# Learned estimates of DFT results for possibly hypothetical materials (not first-principles results)

Nb3Ir contact to H-terminated diamond(111)
functional: ML-r2SCAN with HSE06 band edges
remark: this method failed a lab check
electron barrier height: 4.43 eV

PdSb on Si(001), with segregated Cl
functional: ML-r2SCAN with HSE06 band edges
remark: this method failed a lab check
electron barrier height: 0.58 eV